Values estimated by a neural network for known or invented materials

Within ML-DFT (r2SCAN), Au5Cu7(100) surface (C2/m, No. 12) is found to have a work function of 4.8 eV.